Machine-learning estimates, not calculations

{"formula": "zinc-blende SiGe", "sg": "F-43m", "case": "extra Be atom between lattice sites next to N on the Ge sublattice, an ordered alloy", "xc": "ML-HSE06", "remark": "shallow levels aren't counted", "thermodynamic +1/0 level above the valence band [eV]": 0.67}
{"formula": "beta-Ga2O3", "sg": "C2/m", "case": "nearest-neighbor pair of a S atom occupying an O site and a Lu_Ga substitution", "xc": "ML-estimated HSE06", "remark": "shallow levels aren't counted", "transition level above valence band (+5/+4) [eV]": 0.46}
{"formula": "bulk 2H-WS2", "case": "nearest-neighbour configuration of a single H interstitial and the Ba_W substitutional defect", "xc": "surrogate HSE06", "remark": "shallow levels aren't counted", "ε(+1/0) referenced to the valence band edge [eV]": 0.11}
{"formula": "Al", "sg": "Fm-3m", "case": "vacancy-assisted Ni on Al sites (with V_Al), fcc", "xc": "ML-r2SCAN", "energy barrier for diffusion (excluding formation) [eV]": 0.93}
{"formula": "GaAs", "case": "I_int(+3), zinc-blende", "xc": "ML-r2SCAN", "rate-limiting migration barrier [eV]": 1.6}
{"formula": "HfO2", "sg": "Pca21", "case": "As replacing an O atom next to a Nb_Hf substitution", "xc": "ML-predicted HSE06", "remark": "shallow levels aren't counted", "E_C − ε(-1/-2) [eV]": 1.41}
{"formula": "α-quartz SiO2", "case": "As on Si's site next to Ga on O's site", "xc": "ML-estimated HSE06", "binding energy for As_Si(+1) + Ga_O(-1) → As_Si–Ga_O(0) [eV]": 3.87}
{"formula": "MgO", "sg": "Fm-3m", "case": "1NN complex of the As_Mg substitutional defect with substitutional Ti on the Mg site", "xc": "ML-HSE06", "binding energy associated with As_Mg(-1) + Ti_Mg(0) + e⁻ → As_Mg–Ti_Mg(-2) [eV]": 0.9}
{"formula": "zinc-blende GaP", "sg": "F-43m", "case": "one H atom in an interstitial position and Sc substituting for Ga on neighbouring sites", "xc": "estimated HSE06", "fixed-charge binding energy for Sc_Ga(0) + H_i(-1) → Sc_Ga–H_i(-1) [eV]": 0.4}
{"formula": "CuAu-type InGaAs2", "case": "Br_As-Ni_In pair, an ordered alloy", "xc": "ML-predicted HSE06", "pair binding energy for a Fermi level at mid-gap [eV]": 0.78}
{"formula": "bixbyite Y2O3", "case": "Mg_Y-Cu_i pair", "xc": "surrogate HSE06", "remark": "shallow levels aren't counted", "energy of the 0/-2 transition below the conduction band bottom [eV]": 0.5}
{"formula": "monoclinic zirconia", "sg": "P2₁/c", "case": "pair made of vanadium at an interstitial site and the O self-interstitial", "xc": "ML-HSE06", "association energy (energy released on pairing) for (Oᵢ–vanadiumᵢ)⁻ formed from Oᵢ²⁻ + vanadiumᵢ⁺ [eV]": 0.8}
{"formula": "wurtzite GaN", "case": "Na interstitial in the first coordination shell of the Si_Ga substitutional defect", "xc": "estimated HSE06", "binding energy (positive if they attract) (Si_Ga(+1) + Na_i(+1) → Si_Ga–Na_i(+2)) [eV]": -0.49}
{"formula": "2H-MoS2", "case": "F on S's site next to Se on S's site", "xc": "estimated HSE06", "remark": "shallow levels aren't counted", "location of ε(+1/0) above the valence band edge [eV]": 0.54}
{"formula": "c-BN", "case": "Ta_B-N_i pair", "xc": "ML-HSE06", "binding energy when E_F lies at the conduction band's bottom [eV]": 1.78}
{"formula": "2H-WSe2", "sg": "P63/mmc", "case": "extra, interstitial Co atom beside Zn on the W site", "xc": "surrogate HSE06", "binding energy (positive if they attract) (Zn_W(-3) + Co_i(0) → Zn_W–Co_i(-3)) [eV]": 1.42}
{"formula": "wurtzite AlN", "sg": "P63mc", "case": "yttrium atom occupying an aluminum site beside iron replacing an aluminum atom", "xc": "surrogate HSE06", "remark": "shallow levels aren't counted", "transition level above valence band (+1/0) [eV]": 0.55}
{"formula": "zircon, ZrSiO4", "case": "first-neighbour pair formed by Br on the O sublattice and one Ga atom in place of a host O atom", "xc": "ML-estimated HSE06", "association energy for Br_O(+1) + Ga_O(0) → Br_O–Ga_O(+1) [eV]": 0.87}
{"formula": "Al2O3", "sg": "C2/m", "case": "Li migration by the vacancy mechanism, θ-phase, on Al's site, paired with a vacancy of Al, charge -5", "xc": "ML-estimated r2SCAN", "rate-limiting migration barrier [eV]": 2.22}
{"formula": "Cu2O", "case": "Te in interstitial configuration in the 0 charge state, cuprite", "xc": "estimated r2SCAN", "long-range migration barrier [eV]": 0.45}
{"formula": "SnO2", "case": "I on O moving with a neighbouring V_O, q = +1, rutile", "xc": "ML-HSE06", "diffusion barrier [eV]": 3.29}
{"formula": "diamond (C)", "case": "vacant C site next to a N_i interstitial", "xc": "surrogate HSE06", "charge-neutral pair binding energy [eV]": 6.55}
{"formula": "zinc-blende CdTe", "case": "W_Cd substitution next to a vacancy on the Cd site", "xc": "ML-predicted HSE06", "remark": "shallow levels aren't counted", "transition level below conduction band (0/-1) [eV]": 0.35}
{"formula": "GaSb", "case": "Mn interstitial carrying total charge +2, zinc-blende", "xc": "ML-HSE06", "hopping barrier for long-range diffusion [eV]": 0.64}